Estimated by a model fitted to DFT

{"formula": "α-quartz silicon dioxide", "case": "(v_O + C_i) complex", "xc": "ML-predicted HSE06", "remark": "shallow levels aren't counted", "transition level above valence band (0/-1) [eV]": 5.53}
{"formula": "aluminium oxide", "sg": "C2/m, no. 12", "case": "nitrogen interstitial migration, θ-phase, q = +3", "xc": "ML-HSE06", "migration barrier [eV]": 1.35}
{"formula": "monoclinic hafnium dioxide", "sg": "P2_1/c, no. 14", "case": "(Na_Hf + Zr_Hf) complex", "xc": "surrogate HSE06", "remark": "shallow levels aren't counted", "transition level above valence band (+1/0) [eV]": 0.63}
{"formula": "wurtzite zinc(II) oxide", "sg": "P6_3mc, no. 186", "case": "manganese-for-zinc substitution adjacent to interstitial vanadium", "xc": "surrogate HSE06", "binding energy (positive if they attract) (Fermi level at the conduction band's bottom) [eV]": 0.57}
{"formula": "carbon", "sg": "Fd-3m, no. 227", "case": "(Ga_C + Mn_i) complex", "xc": "ML-estimated HSE06", "binding energy (positive if they attract) (Ga_C(0) + Mn_i(+2) → Ga_C–Mn_i(+2)) [eV]": 2.37}
{"formula": "4H-carborundum", "sg": "P6_3mc, no. 186", "case": "(Mg_Si + F_i) complex", "xc": "estimated HSE06", "binding energy (positive if they attract) (Mg_Si(-1) + F_i(+1) → Mg_Si–F_i(0)) [eV]": 2.03}
{"formula": "elemental silicon", "sg": "Fd-3m, no. 227", "case": "silicon-vacancy-assisted migration of silicon-site yttrium, diamond-cubic, q = +1", "xc": "surrogate r2SCAN", "migration barrier [eV]": 2.53}
{"formula": "wurtzite GaN", "sg": "P63mc", "case": "B on Ga's site next to Na on Ga's site", "xc": "estimated HSE06", "remark": "shallow levels aren't counted", "transition level below conduction band (-1/-2) [eV]": 1.75}
{"formula": "β-gallia", "case": "(Ba_Ga + F_i) complex", "xc": "estimated HSE06", "binding energy (positive if they attract) (between neutral defects) [eV]": 1.31}
{"formula": "A-lanthanum(III) oxide", "case": "(La_i + Li_i) complex", "xc": "ML-predicted HSE06", "remark": "shallow levels aren't counted", "transition level above valence band (+2/0) [eV]": 4.73}
{"formula": "zirconium oxide", "sg": "P2_1/c, no. 14", "case": "vanadium interstitial migration, monoclinic, q = 0", "xc": "estimated r2SCAN", "migration barrier [eV]": 2.49}
{"formula": "cubic yttrium(III) oxide", "sg": "Ia-3, no. 206", "case": "(Ti_Y + Cl_i) complex", "xc": "ML-HSE06", "remark": "shallow levels aren't counted", "transition level above valence band (0/-1) [eV]": 4.08}
{"formula": "zirconium orthosilicate", "sg": "I4_1/amd, no. 141", "case": "vanadium interstitial migration, zircon-type, q = +2", "xc": "ML-predicted HSE06", "migration barrier [eV]": 0.89}
{"formula": "BN", "sg": "F-43m", "case": "C on N's site next to interstitial Mn", "xc": "ML-estimated HSE06", "remark": "shallow levels aren't counted", "transition level above valence band (+1/0) [eV]": 3.4}
{"formula": "zircon-type hafnium orthosilicate", "case": "(N_O + Sr_Si) complex", "xc": "ML-estimated HSE06", "binding energy (positive if they attract) (N_O(-1) + Sr_Si(-2) → N_O–Sr_Si(-3)) [eV]": -1.45}